# Predictions of a model fitted to DFT for known or invented materials (not calculations)

Task: estimate the ML-DFT-r2SCAN result for Fe2Ru2Ir5 (space group C2/m).
Answer: direction-averaged coefficient of linear thermal expansion (CLTE) at 300 K 8 ppm/K

Task: estimate the ML-DFT-r2SCAN result for the H2O(001) surface (space group I41/amd) (from the bulk band edges).
Answer: ionization potential 7.2 eV

Task: estimate the ML-DFT-r2SCAN result for Mg3ZnO4 (space group P-43m) (remark: without LO-TO splitting).
Answer: ω_max(Γ) 566 cm^-1

Q: What does ML-DFT-r2SCAN give for crystalline Zr3NbN4 on amorphous ZrO2 with 2 O/nm² between them (remark: a learned potential made the glass; this method failed a lab check)?
A: The WF_eff is 3.7 eV.

Task: estimate the ML-HSE06 + SOC result for the InP–MgTe0.6875S0.3125 heterointerface grown on GaSb(001) (remark: this method failed a lab check).
Answer: CBO (second layer − the first layer) 1.2 eV

Q: What does ML-r2SCAN+rVV10 with HSE06 band edges give for the PbF2(111) [Fm-3m]/BaSrTi2O6(110) [I4mm] [perovskite (100)] heterojunction?
A: The VBO (film − the substrate) is -0.5 eV.

Task: estimate the ML-r2SCAN with HSE06 band edges result for a F vacancy (V(F)) in CsNaAgF6 (space group C2) (remark: further charges may be stable).
Answer: (0/-1) level relative to the valence band maximum 2.7 eV

Q: What does ML-r2SCAN+rVV10 give for the Hg6BiSb5As8(001) surface (space group P21/m)?
A: The WF is 4.4 eV.

Task: estimate the ML-DFT-r2SCAN result for LiPbV3O9 (space group P-1).
Answer: electronic contribution to the dielectric constant 4.6

Q: What does ML-DFT-r2SCAN give for the Pd_Pt–Pt_Pd double antisite in Ba2Pd5Pt5 (space group Pm-3) (charge: 0)?
A: The close anti-site pair energy is 0.1 eV.

Task: estimate the ML-DFT-r2SCAN result for CaCO3 (space group I41/a) (remark: without LO-TO splitting).
Answer: ω_max(Γ) 1485 cm^-1

Task: estimate the ML-r2SCAN+rVV10 result for monolayer arsenene contacted by Au(110).
Answer: unrelaxed work of separation W_sep 1.0 J/m2

Task: estimate the ML-r2SCAN+D3 result for amorphous As39Si11S50 (remark: a learned potential made the glass).
Answer: formation energy per atom (ΔE_f) -0.2 eV per atom

Task: estimate the ML-DFT-r2SCAN result for a neutral N vacancy (V(N)) in Ti2CrReN4 (space group Pmmn) (N-rich).
Answer: formation energy E_f 1.1 eV

Task: estimate the ML-r2SCAN with HSE06 band edges result for La2Sn5 on top of O-terminated diamond(111) (remark: this method failed a lab check).
Answer: E_c − E_F at the interface 4.5 eV

Task: estimate the ML-DFT-r2SCAN result for a crystalline HfW/amorphous ZrO2 gate stack, with 7 interfacial O atoms per nm² (remark: a learned potential made the glass; this method failed a lab check).
Answer: WF_eff 3.7 eV